1. HfPdSr2 (space group No. 123): ML-r²SCAN predicted VBM–CBM gap 0.0 eV
2. MgCu2Sn2Se4 (space group Imm2): ML-HSE06+SOC hole effective mass mh* 0.5 m_0
3. Tl2MgSnO4 (space group C2221), (110) surface: ML-r²SCAN VBM depth below vacuum 5.3 eV
4. crystalline Mo3VN4 on amorphous Al2O3: ML-r²SCAN (remark: a learned potential made the glass) unrelaxed work of adhesion 1.4 J/m²
5. Cd (10-10) contact to single-layer BiOBr: ML-r2SCAN+rVV10 rigid work of separation 0.3 J/m²
6. HfZnO3/GaAs interface: ML-r2SCAN with hybrid band edges (remark: a learned potential made the glass; this method failed a lab check) Ec(insulator) - Ec(semiconductor) 1.2 eV
7. PTe2Zr2 (space group No. 166): ML-r2SCAN+rVV10 Drude plasma frequency 3.6 eV
8. Ba12Ga4O21Zn3 (space group No. 25): ML-r2SCAN+U, with HSE06's ε∞ static dielectric constant 19
9. AlRh4Ti (space group No. 216): ML-r²SCAN predicted VBM–CBM gap 0.0 eV
10. Ca0.5Ba0.5HfO3/CaZrO3 on BaZr0.75Ti0.25O3(001): an ML model of a dielectric-dependent hybrid+SOC (remark: this method failed a lab check) Ev(first layer) - Ev(second layer) -0.1 eV
11. HfPdSn (100) [F-43m] contacted by Os (10-11) [P6_3/mmc]: ML-r2SCAN+rVV10 with HSE06 band edges (remark: this method failed a lab check) electron Schottky barrier 0.3 eV
12. K2SmWO4(VO4) (space group Ibca): ML-r²SCAN hole effective mass mh* 9 m_0
13. R-3m LiPb(10-11) on P-1 Nb2Se9(001): ML-r2SCAN+rVV10 with HSE06 band edges (remark: this method failed a lab check) electron Schottky barrier 0.6 eV
14. O17P6Sr2 (space group No. 4): ML-r²SCAN bulk modulus 42 GPa
15. Y2SiO5 (10-1) [C2/c] contacted by Pd7Se2 (001) [P2_1/c]: ML-r2SCAN+rVV10 with HSE06 band edges (remark: this method failed a lab check) electron Schottky barrier 3.0 eV
16. C9F5LuN3Rb (space group No. 14): ML-r²SCAN E_f -1.1 eV/atom